Approximate values: calculated results with some random noise added.

The approximate HSE06 E<sub>bind</sub> (neutral defects, > 0 is attractive) for a C-on-O substitution paired with an Y-on-Hf substitution in polar orthorhombic hafnia (Pca2<sub>1</sub>, No. 29) is about 2.68 eV.
The value we adopt for the approximate r²SCAN solute segregation energy at the strongest trapping site of K in the Al matrix (T = 850 K) is -2.70 eV.
The approximate HSE06 data give the (+1/0) donor level above the valence band for a Ca-on-Zr substitution paired with a Ga-on-Zr substitution in m-zirconium dioxide (remark: the host may rearrange around Ca_Zr–Ga_Zr(+1); a lower state of Ca_Zr–Ga_Zr(+1) may be missing; the host may rearrange around Ca_Zr–Ga_Zr(0)) as 0.7 eV.
For a Hf-on-Al substitution paired with a Sc-on-Al substitution in aluminum nitride, the approximate r²SCAN E<sub>bind</sub> (Hf<sub>Al</sub>′ + Sc<sub>Al</sub><sup>×</sup> -> (Hf<sub>Al</sub>–Sc<sub>Al</sub>)′, > 0 is attractive) is 0.5 eV.
The approximate HSE06 result for the (+5/+3) transition level below the conduction band of a Hf-on-La substitution paired with a N-on-O substitution in hexagonal lanthana (P-3m1, No. 164) (remark: Hf_La–N_O(+5) may not be converged) is 3.57 eV.
At the approximate HSE06 + SOC level, the band offset CBM(In<sub>0.0625</sub>Al<sub>0.9375</sub>As<sub>0.5</sub>Sb<sub>0.5</sub>) − CBM(In<sub>0.25</sub>Ga<sub>0.75</sub>As) for the Ga<sub>0.75</sub>In<sub>0.25</sub>As/In<sub>0.0625</sub>Al<sub>0.9375</sub>As<sub>0.5</sub>Sb<sub>0.5</sub> heterojunction (substrate: InP(001)) is about 0.75 eV.
If you need the band offset VBM(InSe) − VBM(Sr<sub>2</sub>ZnN<sub>2</sub>) for Sr<sub>2</sub>ZnN<sub>2</sub>(110) [I4/mmm] covered by InSe(0001) [P6<sub>3</sub>/mmc], approximate r²SCAN+rVV10 with HSE06 band edges gives about -1.18 eV.
System: an Al-on-Si substitution paired with a Sc-on-Si substitution in 4H-silicon carbide; functional: approximate r²SCAN; E<sub>bind</sub> (Al<sub>Si</sub>′ + Sc<sub>Si</sub>′ -> (Al<sub>Si</sub>–Sc<sub>Si</sub>)′′, > 0 is attractive): about -0.81 eV.
With exchange and correlation described by approximate r²SCAN, the lowest energy found at a separation of 4.64 Å relative to the nearest-neighbor pair (charge state +1) for a N-on-O substitution paired with the O vacancy in cubic indium(III) oxide is about 0.7 eV.
The approximate r²SCAN functional places the vacancy formation energy for Ni-vacancy-assisted migration of Ni-site Nb in nickel at 1.49 eV.
The approximate r²SCAN prediction for the segregation energy relative to bulk germanium of interstitial Li at the GaAs/Ge(001) interface (incorporated dose: 0.78x10^14 at/cm2) is about -0.08 eV.
